ML-r2SCAN+rVV10 gives Sn₂S₃ (space group P6₃/m) (temperature: 300) an isotopically pure average lattice thermal conductivity at 300 K (r2SCAN, BTE) of 1.6 W/(m·K).
ML-DFT-r2SCAN predicts that GaAgSe₂ (space group I4̄2d) has an average linear thermal expansivity at T = 300 K of 7 10⁻⁶/K.
ML-DFT-r2SCAN gives the interface between Hf₃Pb and SiO₂ (remark: a learned potential made the glass) an unrelaxed work of separation of 1.0 J m-2.
ML-r2SCAN+U predicts that NbZr₂O₂N₃ (space group Cmc2₁) (remark: without LO-TO splitting) has a maximum zone-center phonon frequency (no LO-TO splitting) of 820 1/cm.
ML-DFT-r2SCAN gives the interface between Zn₃Cu and Al₂O₃ (remark: a learned potential made the glass; this method failed a lab check) an effective work function of 3.9 eV.
ML-DFT-r2SCAN gives Ag2Ga2Bi (space group I4/mmm) an estimated energy band gap of 0.0 eV.
ML-DFT-HSE06 predicts that a (010)-oriented GaMg₃N₃ surface (space group Cmcm) (from the bulk band edges) has an ionization energy of 4.6 eV.
ML-DFT-r2SCAN predicts that a (021̄)-oriented BaCu₅As₄At₃Pt surface (space group P1̄) has a work function of 4.6 eV.
ML-DFT-r2SCAN gives the (110) surface of AlAgSn (space group F-43m) a work function of 4.4 eV.
ML-DFT-r2SCAN gives AlPt₆Ba₂Ge (space group C2/m) a Drude plasma frequency of 2.9 eV.
ML-r2SCAN and r2SCAN+rVV10 predicts that SnTeS (space group R3) has a high-frequency relative permittivity of 8.
an ML model of a dielectric-dependent hybrid + spin-orbit coupling predicts that the LaGaO₃–SrSn₀.₇₅Hf₀.₂₅O₃ heterointerface grown on BaTi₀.₅Ge₀.₅O₃(001) (remark: this method failed a lab check) has a VBO (LaGaO₃ relative to SrHf₀.₂₅Sn₀.₇₅O₃) of 0.7 eV.
ML-r2SCAN+rVV10 gives PbAgGaCl₆ (space group P312) an electron effective mass m* of 0.8 m_e.
ML-r2SCAN with hybrid band edges predicts that a Si channel with a Sc₀.₇Al₀.₃O₁.₅ dielectric (remark: a learned potential made the glass; this method failed a lab check) has a CBO (Sc₀.₇Al₀.₃O₁.₅ relative to Si) of 1.7 eV.
ML-DFT-r2SCAN predicts that the point defect V_O⁰ in W₃MnTl₄O₁₄ (space group R3̄m) (O-rich) has a formation energy E_f of 0.8 eV.
ML-DFT-r2SCAN gives TaWO4 (space group Pmma) a modulus of rigidity (G) of 101 GPa.